Predictions of a model fitted to DFT (not first-principles results)

Calculations on the interface of Zn0.6875Cd0.3125S0.8125Te0.1875 with HgMgSe (Hg content 12.5%) grown on InAs(110) with ML-HSE06+SOC (remark: this method failed a lab check) yield a valence band discontinuity ΔEv (positive if higher in Zn0.6875Cd0.3125S0.8125Te0.1875) of 0.76 eV. Calculations on YB12(110) on SrCaSn(100) with ML-r2SCAN+rVV10 with HSE06 band edges (remark: this method failed a lab check) yield an Ec − EF at the interface of 0.44 eV. With ML-r2SCAN+rVV10, we obtain for a-Te72Se15Si13 (remark: a learned potential made the glass) an E of 17.0 GPa. Calculations on Cl7Cr2HO2 (001) in C2/c (from the bulk band edges) with ML-r2SCAN+U+rVV10 yield an E_vac − E_VBM of 7.98 eV. Calculations on Cl on O's site in K2SrP4O12 in I-4 with ML-r2SCAN with HSE06 band edges (remark: further charges may be stable) yield an ε(0/+1) − Ev of 4.49 eV. With ML-r²SCAN, we obtain for the c-BN(110)–MoAl5 interface an interfacial energy of 3.29 J m-2. Calculations on a-Y2O3–SiO2–La2O3 (33.3 mol% Y2O3, 51.9 mol% SiO2, 14.8 mol% La2O3) with an ML model of a learned potential yield a density of 4.62 g/cm^3. Calculations on BrFe7Zn2Zr10 in R3m with ML-r²SCAN yield a formation energy from the elements of -0.18 eV atom⁻¹. With an ML model of a dielectric-dependent hybrid+SOC, we obtain for β-Al0.5Ga1.5O3/β-Al1.25In0.25Ga0.5O3 on β-Al0.25Ga1.75O3(010) (remark: this method failed a lab check) a valence band discontinuity ΔEv (positive if higher in β-Al0.5Ga1.5O3) of 0.21 eV. With ML-r2SCAN+rVV10, we obtain for monolayer PbI2 on ZrSiSe an energy per unit area to separate the interface into unrelaxed slabs of 0.21 J m-2. Calculations on a-La2O3-SrO (molar ratio 68.1:31.9) with ML-r2SCAN with HSE06's shift (remark: a learned potential made the glass; this method failed a lab check) yield an estimated Tauc gap energy ET of 4.69 eV. With ML-r²SCAN, we obtain for O9Ru2Sr4 (11-21) in P321 an E_vac − E_VBM of 4.06 eV. With ML-r2SCAN+rVV10 with HSE06 band edges, we obtain for CuSe2(010) on GeSb2Te4(0001) (remark: this method failed a lab check) an Ec − EF at the interface of 0.36 eV. Calculations on Ca7LiO48Pt24 (131) in Cmmm with ML-r²SCAN yield an E_surf of 1.50 J m-2. Calculations on Al3Cr2Ga3In2 in Pmmn with ML-r²SCAN yield an unscreened plasma frequency ωp from the r²SCAN functional of 2.84 eV. With ML-HSE06, we obtain for BaAgAuF6 in C2 an ion-clamped dielectric constant of 3.01. With ML-r2SCAN with HSE06 band edges, we obtain for the 3C-SiC(100)–ScRu interface (remark: this method failed a lab check) an Ec − EF at the interface of 0.39 eV. Calculations on HfO4Zn2 in P4322 with ML-r²SCAN yield a hole mass of 3.3 m_0. With ML-r²SCAN, we obtain for the (100) facet of tungsten(III) fluoride (WF3) in Fm-3m (from the bulk band edges) an E_vac − E_VBM of 6.39 eV. Calculations on an aluminum substitutional on zinc (AlZn) in AgInTe3Zn in Cm with ML-r2SCAN+rVV10 with HSE06 band edges (remark: further charges may be stable) yield an ε(-1/0) − Ev of 1.17 eV. Calculations on the ZrRu(110)/AgSbF6(110) interface with ML-r2SCAN+rVV10 (remark: this method failed a lab check) yield an interfacial work of separation of 3.36 J m-2. With ML-r2SCAN+rVV10 with HSE06 band edges, we obtain for single-layer MoSe2 supported on NiSi2(111) (remark: this method failed a lab check) an Ec − EF at the interface of 0.70 eV. Calculations on the interface of SrSn0.5Ti0.5O3 with K0.5Na0.5SbO3 grown on Sr0.5Pb0.5TiO3(001) with an ML model of a dielectric-dependent hybrid+SOC (remark: this method failed a lab check) yield a conduction band discontinuity ΔEc (positive if higher in K0.5Na0.5SbO3) of -3.37 eV. With ML-r²SCAN, we obtain for K2SiTe4Zn (110) in I-42m an E_vac − E_VBM of 3.28 eV.